BaNb7O9 (001) on a ZnCr2O4 (100) substrate
functional: ML-r²SCAN+rVV10 with HSE06 band edges
remark: this method failed a lab check
electron barrier: 1.98 eV

W (110)/ZrSe2 monolayer junction
functional: ML-r²SCAN+rVV10
unrelaxed work of separation: 1.82 J/m²

K3Rb9Na4Pd3PtO16 in C2, (31-1) surface
functional: ML-r²SCAN
ionization energy: 2.50 eV

amorphous Hf84Sr9Fe7 oxide
functional: ML-r²SCAN+rVV10
remark: a learned potential made the glass
density: 8.78 g/cm³

V3ZrRu2 in No. 123
functional: ML-r²SCAN
bulk modulus: 198 GPa

Nb (110)/YAlO3 (100) (orthorhombic perovskite type)
functional: ML-r²SCAN+rVV10 with HSE06 band edges
electron barrier: 2.66 eV

ThSn in No. 62
functional: ML-r²SCAN
phonon-limited resistivity at 300 K: 66 μΩ cm

Rb2BaZn2S4 in No. 12
functional: ML-r²SCAN
hole mass: 1.39 m_e

melt-quenched amorphous GeSiSeS (atomic ratio Ge:Si:Se:S = 14:21:40:25)
functional: ML-r²SCAN+D3
remark: a learned potential made the glass
formation energy: -0.38 eV/atom

Cs3(CO3)Cl in No. 62
functional: ML-r²SCAN
mean lattice thermal conductivity with one isotope of each element at 300 K by the Boltzmann equation in r2SCAN: 0.47 W/(m K)

InP/In0.4375Ga0.5625As on GaAs(001)
functional: ML-HSE06 + SOC
remark: this method failed a lab check
hole barrier from the first layer into the second: -0.45 eV

K2Mg3F8 in C2/m, at 300 K
functional: ML-r²SCAN
isotopically pure lattice thermal conductivity: 4.0 W/(m K)